Machine-learning estimates, not calculations

Calculations on a β-W (100)/L12 HfIr3 (100) stack with ML-predicted r²SCAN+rVV10 yield a work of separation W_sep of 6.29 J m⁻².
Calculations on a fcc Ag (100)/cubic NdSe (100) stack with ML-predicted r²SCAN+rVV10 yield a work of separation W_sep of 1.34 J m⁻².
With ML-predicted r²SCAN+rVV10, we obtain for a tetragonal VNi3 (112)/orthorhombic Ca3VN3 (001) stack (remark: this method failed a lab check: work of separation) a work of separation W_sep of 2.93 J m⁻².
With ML-predicted r²SCAN+rVV10, we obtain for a fcc Rh (111)/TiSi2 (010) (Fddd) stack a work of separation W_sep of 4.6 J m⁻².
With ML-predicted r²SCAN+rVV10, we obtain for a cubic ScS (100)/cubic TiIr3 (110) stack a work of separation W_sep of 3.48 J m⁻².
With ML-predicted r²SCAN+rVV10, we obtain for a rutile RuO2 (110)/tetragonal Co2B (211) stack a work of separation W_sep of 2.49 J m⁻².
With ML-predicted r²SCAN+rVV10, we obtain for a X1-La2SiO5 (010)/cubic antiperovskite Ca3PN (110) stack a work of separation W_sep of 1.27 J m⁻².
With ML-predicted r²SCAN+rVV10, we obtain for Pnma SrZnO2(001) on Pnma LaYO3(110) a work of separation W_sep of 1.47 J m⁻².